## BaTiO<sub>3</sub>/Y<sub>0.5</sub>La<sub>0.5</sub>LuO<sub>3</sub> heterojunction grown on SrZrO<sub>3</sub>(001)
an ML model of a dielectric-dependent hybrid + SOC results
remark: this method failed a lab check
hole barrier from the first layer into the second layer: 0.02 eV

## Sr<sub>0.5</sub>Ca<sub>0.5</sub>Zr<sub>0.5</sub>Ti<sub>0.5</sub>O<sub>3</sub>/CaTi<sub>0.5</sub>Hf<sub>0.5</sub>O<sub>3</sub> heterojunction grown on KTaO<sub>3</sub>(001)
an ML model of a dielectric-dependent hybrid + SOC results
remark: this method failed a lab check
hole barrier from the first layer into the second layer: -0.03 eV

## LaLuO<sub>3</sub>/PbSnO<sub>3</sub> heterojunction grown on Ba<sub>0.5</sub>Pb<sub>0.5</sub>SnO<sub>3</sub>(001)
an ML model of a dielectric-dependent hybrid + SOC results
remark: this method failed a lab check
hole barrier from the first layer into the second layer: -0.16 eV

## NaNbO3/AgTa0.25Nb0.75O3 on Sr0.5Ca0.5HfO3(001)
an ML model of a dielectric-dependent hybrid + SOC results
remark: this method failed a lab check
hole barrier from the first layer into the second layer: -0.50 eV

## BaZrO<sub>3</sub>/Pb<sub>0.5</sub>Ba<sub>0.5</sub>HfO<sub>3</sub> heterojunction grown on SrSnO<sub>3</sub>(001)
an ML model of a dielectric-dependent hybrid + SOC results
remark: this method failed a lab check
hole barrier from the first layer into the second layer: -0.84 eV

## β-Al1.5In0.25Ga0.25O3/β-AlGaO3 on β-Ga2O3(−201)
an ML model of a dielectric-dependent hybrid + SOC results
remark: this method failed a lab check
hole barrier from the first layer into the second layer: 0.01 eV

## β-Al<sub>1.25</sub>In<sub>0.5</sub>Ga<sub>0.25</sub>O<sub>3</sub>/β-Ga<sub>1.5</sub>Al<sub>0.5</sub>O<sub>3</sub> heterojunction grown on β-Al<sub>0.25</sub>Ga<sub>1.75</sub>O<sub>3</sub>(001)
an ML model of a dielectric-dependent hybrid + SOC results
remark: this method failed a lab check
hole barrier from the first layer into the second layer: -0.09 eV

## KTaO<sub>3</sub>/BaSn<sub>0.5</sub>Zr<sub>0.5</sub>O<sub>3</sub> heterojunction grown on Ba<sub>0.5</sub>Sr<sub>0.5</sub>TiO<sub>3</sub>(001)
an ML model of a dielectric-dependent hybrid + SOC results
remark: this method failed a lab check
hole barrier from the first layer into the second layer: 0.23 eV

## Ag<sub>0.5</sub>K<sub>0.5</sub>TaO<sub>3</sub>/LaY<sub>0.25</sub>Al<sub>0.75</sub>O<sub>3</sub> heterojunction grown on K<sub>0.5</sub>Ag<sub>0.5</sub>TaO<sub>3</sub>(001)
an ML model of a dielectric-dependent hybrid + SOC results
remark: this method failed a lab check
hole barrier from the first layer into the second layer: 0.18 eV

## Y<sub>0.5</sub>La<sub>0.5</sub>InO<sub>3</sub>/CaTiO<sub>3</sub> heterojunction grown on SrTiO<sub>3</sub>(001)
an ML model of a dielectric-dependent hybrid + SOC results
remark: this method failed a lab check
hole barrier from the first layer into the second layer: 0.21 eV

## CaSnO<sub>3</sub>/SrHfO<sub>3</sub> heterojunction grown on SrTiO<sub>3</sub>(001)
an ML model of a dielectric-dependent hybrid + SOC results
remark: this method failed a lab check
hole barrier from the first layer into the second layer: -0.36 eV

## CaTiO<sub>3</sub>/Ag<sub>0.5</sub>Na<sub>0.5</sub>SbO<sub>3</sub> heterojunction grown on K<sub>0.5</sub>Na<sub>0.5</sub>TaO<sub>3</sub>(001)
an ML model of a dielectric-dependent hybrid + SOC results
remark: this method failed a lab check
hole barrier from the first layer into the second layer: -0.57 eV

## LaGaO<sub>3</sub>/PbTiO<sub>3</sub> heterojunction grown on KSbO<sub>3</sub>(001)
an ML model of a dielectric-dependent hybrid + SOC results
remark: this method failed a lab check
hole barrier from the first layer into the second layer: -1.16 eV

## Pb<sub>0.5</sub>Ca<sub>0.5</sub>HfO<sub>3</sub>/SrSnO<sub>3</sub> heterojunction grown on PbSnO<sub>3</sub>(001)
an ML model of a dielectric-dependent hybrid + SOC results
remark: this method failed a lab check
hole barrier from the first layer into the second layer: 1.62 eV

## AgNbO3/LaScO3 on KTa0.5Nb0.5O3(001)
an ML model of a dielectric-dependent hybrid + SOC results
remark: this method failed a lab check
hole barrier from the first layer into the second layer: 0.80 eV

## SrZrO<sub>3</sub>/BaGe<sub>0.5</sub>Sn<sub>0.5</sub>O<sub>3</sub> heterojunction grown on BaSn<sub>0.5</sub>Ge<sub>0.5</sub>O<sub>3</sub>(001)
an ML model of a dielectric-dependent hybrid + SOC results
remark: this method failed a lab check
hole barrier from the first layer into the second layer: -0.27 eV

## KSb<sub>0.5</sub>Nb<sub>0.5</sub>O<sub>3</sub>/SrTi<sub>0.5</sub>Sn<sub>0.5</sub>O<sub>3</sub> heterojunction grown on KNbO<sub>3</sub>(001)
an ML model of a dielectric-dependent hybrid + SOC results
remark: this method failed a lab check
hole barrier from the first layer into the second layer: -0.12 eV

## NaNbO3/SrHf0.25Ge0.75O3 on LaScO3(001)
an ML model of a dielectric-dependent hybrid + SOC results
remark: this method failed a lab check
hole barrier from the first layer into the second layer: 0.07 eV

## LaLuO<sub>3</sub>/Sr<sub>0.5</sub>Ca<sub>0.5</sub>Sn<sub>0.25</sub>Ti<sub>0.75</sub>O<sub>3</sub> heterojunction grown on AgTaO<sub>3</sub>(001)
an ML model of a dielectric-dependent hybrid + SOC results
remark: this method failed a lab check
hole barrier from the first layer into the second layer: 0.63 eV

## junction between strontium hafnate and SrZr0.5Hf0.5O3 on BiAl0.75Lu0.25O3(001)
an ML model of a dielectric-dependent hybrid + SOC results
remark: this method failed a lab check
hole barrier from the first layer into the second layer: 0.06 eV

## NaSbO<sub>3</sub>/CaGe<sub>0.5</sub>Sn<sub>0.5</sub>O<sub>3</sub> heterojunction grown on Ba<sub>0.5</sub>Ca<sub>0.5</sub>HfO<sub>3</sub>(001)
an ML model of a dielectric-dependent hybrid + SOC results
remark: this method failed a lab check
hole barrier from the first layer into the second layer: 0.01 eV

## Y<sub>0.5</sub>La<sub>0.5</sub>ScO<sub>3</sub>/PbTi<sub>0.5</sub>Hf<sub>0.5</sub>O<sub>3</sub> heterojunction grown on Sr<sub>0.5</sub>Pb<sub>0.5</sub>Hf<sub>0.25</sub>Ti<sub>0.75</sub>O<sub>3</sub>(001)
an ML model of a dielectric-dependent hybrid + SOC results
remark: this method failed a lab check
hole barrier from the first layer into the second layer: -0.96 eV

## LaAlO3/CaHfO3 on Ba0.5Pb0.5TiO3(001)
an ML model of a dielectric-dependent hybrid + SOC results
remark: this method failed a lab check
hole barrier from the first layer into the second layer: 0.52 eV

## β-In<sub>0.25</sub>Al<sub>0.75</sub>GaO<sub>3</sub>/β-Ga<sub>0.5</sub>Al<sub>1.5</sub>O<sub>3</sub> heterojunction grown on β-Ga<sub>2</sub>O<sub>3</sub>(001)
an ML model of a dielectric-dependent hybrid + SOC results
remark: this method failed a lab check
hole barrier from the first layer into the second layer: 0.25 eV

## SrSnO<sub>3</sub>/BaGe<sub>0.75</sub>Ti<sub>0.25</sub>O<sub>3</sub> heterojunction grown on LaScO<sub>3</sub>(001)
an ML model of a dielectric-dependent hybrid + SOC results
remark: this method failed a lab check
hole barrier from the first layer into the second layer: -0.85 eV

## BaSnO<sub>3</sub>/BiScO<sub>3</sub> heterojunction grown on Sr<sub>0.5</sub>Ca<sub>0.5</sub>Hf<sub>0.25</sub>Sn<sub>0.75</sub>O<sub>3</sub>(001)
an ML model of a dielectric-dependent hybrid + SOC results
remark: this method failed a lab check
hole barrier from the first layer into the second layer: -1.50 eV

## KSb<sub>0.25</sub>Nb<sub>0.75</sub>O<sub>3</sub>/KTaO<sub>3</sub> heterojunction grown on SrTiO<sub>3</sub>(001)
an ML model of a dielectric-dependent hybrid + SOC results
remark: this method failed a lab check
hole barrier from the first layer into the second layer: -0.04 eV

## KTa0.5Nb0.5O3/BaTi0.25Ge0.75O3 on LaAl0.5Y0.5O3(001)
an ML model of a dielectric-dependent hybrid + SOC results
remark: this method failed a lab check
hole barrier from the first layer into the second layer: -0.16 eV

## Sr<sub>0.5</sub>Ca<sub>0.5</sub>Zr<sub>0.25</sub>Ti<sub>0.75</sub>O<sub>3</sub>/KSb<sub>0.5</sub>Ta<sub>0.5</sub>O<sub>3</sub> heterojunction grown on KTa<sub>0.75</sub>Sb<sub>0.25</sub>O<sub>3</sub>(001)
an ML model of a dielectric-dependent hybrid + SOC results
remark: this method failed a lab check
hole barrier from the first layer into the second layer: 0.56 eV

## NaSbO3/KTa0.25Sb0.75O3 on K0.5Na0.5Ta0.25Nb0.75O3(001)
an ML model of a dielectric-dependent hybrid + SOC results
remark: this method failed a lab check
hole barrier from the first layer into the second layer: -0.13 eV

## β-Al<sub>1.25</sub>In<sub>0.5</sub>Ga<sub>0.25</sub>O<sub>3</sub>/β-Ga<sub>0.75</sub>Al<sub>1.25</sub>O<sub>3</sub> heterojunction grown on β-Al<sub>0.5</sub>Ga<sub>1.5</sub>O<sub>3</sub>(010)
an ML model of a dielectric-dependent hybrid + SOC results
remark: this method failed a lab check
hole barrier from the first layer into the second layer: -0.05 eV

## β-Ga<sub>0.5</sub>Al<sub>1.5</sub>O<sub>3</sub>/β-Al<sub>1.25</sub>In<sub>0.25</sub>Ga<sub>0.5</sub>O<sub>3</sub> heterojunction grown on β-Ga<sub>2</sub>O<sub>3</sub>(010)
an ML model of a dielectric-dependent hybrid + SOC results
remark: this method failed a lab check
hole barrier from the first layer into the second layer: 0.02 eV